- triclinic Mg2S4SeZn3 (space group P1): ML-HSE06 estimated band-gap energy 3.61 eV
- tetragonal magnesium cadmium zinc telluride (MgCd2ZnTe4) (space group I-4): ML-HSE06+D3 estimated band-gap energy 2.13 eV
- monoclinic AlCl2Te2Y (space group P2/c): ML-HSE06 estimated band-gap energy 2.63 eV
- cubic thulium arsenide (space group Fm-3m): ML-HSE06 (remark: 4f levels left out) estimated band-gap energy 0.00 eV
- hexagonal Ce-Pd-Sn compound CePdSn (space group P63mc): ML-HSE06 estimated band-gap energy 0.00 eV
- monoclinic strontium gallium phosphide (Sr3Ga2P4) (space group C2/c): ML-DD-RSH-CAM with spin-orbit coupling estimated band-gap energy 1.85 eV
- trigonal potassium thallium protactinium fluoride (KTlPaF6) (space group P-31c): ML-HSE06 estimated band-gap energy 3.05 eV
- triclinic Ba3Cl6S4Se4W4 (space group P1): ML-G0W0 with spin-orbit coupling estimated band-gap energy 2.43 eV
- rhombohedral lithium calcium vanadium chloride (Li2CaVCl6) (space group R3): ML-HSE06 estimated band-gap energy 4.60 eV
- NaBaBr3 (space group Cmcm): ML-HSE06 estimated band-gap energy 5.32 eV
- tetragonal IrNi4Rh3Si6Y9 (space group P4/nmm): ML-HSE06 estimated band-gap energy 0.00 eV
- orthorhombic titanium vanadium oxide (TiVO4) (space group Cmmm): ML-HSE06 estimated band-gap energy 2.19 eV
- orthorhombic BH4P (space group Pmn21): ML-HSE06 estimated band-gap energy 6.39 eV
- monoclinic zinc nickel manganese oxide (Zn3Ni2Mn4O12) (space group C2/c): ML-HSE06 estimated band-gap energy 1.66 eV
- V3OI3Br4 (space group Cm): ML-HSE06 estimated band-gap energy 1.41 eV
- monoclinic CaO8TeV2 (space group C2/m): ML-HSE06 estimated band-gap energy 2.61 eV
- monoclinic Hf2O10SSe (space group P21): ML-HSE06 estimated band-gap energy 5.53 eV
- monoclinic Al6Fe2Lu2O19Si2 (space group P21/c): ML-HSE06 estimated band-gap energy 3.96 eV
- orthorhombic BaGeO6S (space group Cmcm): ML-HSE06 estimated band-gap energy 4.95 eV
- triclinic C21H15AsS (space group P-1): ML-HSE06 estimated band-gap energy 3.32 eV
- orthorhombic Ag7Co8Hf8S32Zn (space group Fmm2): ML-HSE06 estimated band-gap energy 0.00 eV
- orthorhombic ordered IrTe0.5S1.5 (space group Pnma): ML-HSE06 estimated band-gap energy 1.00 eV
- Rb2SrNpSe4 (space group P2/m): ML-HSE06 estimated band-gap energy 1.92 eV
- CaMn3O6 (space group C2/m): ML-HSE06 estimated band-gap energy 2.46 eV
- N18H24Br4Au2S8 (space group C2/m): ML-HSE06 estimated band-gap energy 2.23 eV
- monoclinic As2Cs4S2Zn3 (space group P2): ML-HSE06+D3 estimated band-gap energy 1.84 eV
- La2AgAlSe5 (space group Cmc21): ML-HSE06 estimated band-gap energy 1.80 eV
- tetragonal Ag5Ba3Ca2Te15Y5 (space group P4/nmm): ML-HSE06 estimated band-gap energy 0.90 eV
- rhombohedral HINd (space group R-3m): ML-HSE06 (remark: 4f levels left out) estimated band-gap energy 0.06 eV
- monoclinic CdFO2Sb (space group P21/c): ML-HSE06 estimated band-gap energy 3.82 eV
- orthorhombic H4N2NaRb (space group Pnma): ML-HSE06 estimated band-gap energy 3.50 eV
- orthorhombic sodium lithium neptunium telluride (NaLiNpTe3) (space group Cmcm): ML-HSE06 estimated band-gap energy 1.33 eV